formula, symmetry, method, interband ε2 (0.75 eV)
Pt3Ni5In2Ti8Y6, "P4/nmm, #129", ML-DFT-r2SCAN, 39.6